Values estimated by a neural network for known or invented materials

* BaSr$_{2}$SnS$_{4}$ in Cm, T = 300 K: ML-r²SCAN frequency below which phonons contribute 90% of κ$_{L}$ 116 1/cm
* Na$_{3}$Sn$_{5}$ in I4/mmm: ML-r²SCAN total DOS at the Fermi energy 0.380 per eV per atom